Surrogate-model predictions

We ran ML-predicted HSE06 on a single H interstitial and the Fe interstitial on neighbouring sites in β-Ga2O3 (C2/m) and found that its binding energy of the neutral pair is 0.31 eV. We ran estimated HSE06 on P on Si's site next to Ta on Hf's site in zircon-type HfSiO4 and found that its fixed-charge binding energy for P_Si(-1) + Ta_Hf(-1) → P_Si–Ta_Hf(-2) is 0.71 eV. When the I_C-P_Si complex in 4H-SiC is calculated with ML-HSE06, the binding energy of the +4 complex is -1.67 eV. When the B_Zr-La_Zr pair in Hf0.5Zr0.5O2 in hafnia's polar orthorhombic form, with Hf and Zr in alternate (001) planes is calculated with ML-estimated HSE06, the fixed-charge binding energy for B_Zr(-3) + La_Zr(-1) → B_Zr–La_Zr(-4) is 0.07 eV. We ran estimated HSE06 on As on O's site next to F on O's site in rutile SnO2 and found that its pair binding energy at total charge +4 is -0.6 eV. We ran ML-estimated HSE06 on a complex of Nb substituting for Al and interstitial Na in α-Al2O3 and found that its binding energy associated with Nb_Al(0) + Na_i(+1) → Nb_Al–Na_i(+1) is 0.32 eV. When interstitial N next to interstitial Na in anatase TiO2 is calculated with estimated HSE06, the binding energy (positive if they attract) (between neutral defects) is 1.39 eV. When a nearest-neighbor pair of interstitial nitrogen and substitutional lutetium on the hafnium sublattice in monoclinic HfO2 (P21/c) is calculated with ML-HSE06, the binding energy (positive if they attract) (Lu_Hf(-1) + N_i(-1) → Lu_Hf–N_i(-2)) is -0.07 eV. When a single O atom replacing N and a single Lu atom replacing B on neighbouring sites in bulk hexagonal BN is calculated with ML-HSE06, the neutral binding energy is 3.02 eV. We ran estimated HSE06 on N on O's site next to Y on Zn's site in wurtzite ZnO and found that its energy gain upon N_O(0) + Y_Zn(+1) → N_O–Y_Zn(+1) is 0.1 eV. We ran ML-estimated HSE06 on substitutional P on the C sublattice paired with interstitial N in diamond and found that its energy gain upon P_C(+1) + N_i(0) → P_C–N_i(+1) is 0.04 eV. When Ga on the N site paired with a P atom occupying a Si site in β-Si3N4 is calculated with ML-estimated HSE06, the binding energy (positive if they attract) (Ga_N(+2) + P_Si(+1) → Ga_N–P_Si(+3)) is -0.07 eV. We ran estimated HSE06 on one La atom in place of a host Al atom in the first coordination shell of the Fe interstitial in wurtzite AlN (P63mc) and found that its stabilization energy of the pair in La_Al(0) + Fe_i(+2) → La_Al–Fe_i(+2) is 0.51 eV. We ran estimated HSE06 on an empty Zn lattice site directly beside the Zn_Ga substitutional defect in crystalline InGaZnO4, with Ga and Zn ordered in rows and found that its Fermi-level-dependent binding energy at mid-gap is -0.27 eV. When an interstitial Be atom directly beside substitutional Ga on the Mg site in rock-salt MgO is calculated with estimated HSE06, the energy lowering upon pairing, Ga_Mg(+1) + Be_i(+2) → Ga_Mg–Be_i(+3) is -0.74 eV. We ran ML-HSE06 on Sc in place of one Ga atom beside substitutional Ca on the Ga sublattice in α-GaN and found that its binding energy for Ca_Ga(-1) + Sc_Ga(0) → Ca_Ga–Sc_Ga(-1) is 0 eV.